{"formula": "monoclinic intermetallic Sr3Mg2Au4", "sg": "C2/m", "xc": "ML-r2SCAN", "E-modulus [GPa]": 44.2}
{"formula": "monoclinic Lu2WO6 (001) covered by monoclinic NbTe2 (20-1)", "xc": "ML-r2SCAN+rVV10", "interfacial dipole [eV]": 0.32}
{"formula": "Cr2GeWO8", "sg": "Cmmm", "xc": "ML-r2SCAN+U", "mh* (∥ c) [m_0]": 4.5}
{"formula": "tetragonal SbTe", "sg": "P4_2/m", "xc": "ML-r2SCAN+rVV10", "estimated min. direct gap [eV]": 0.74}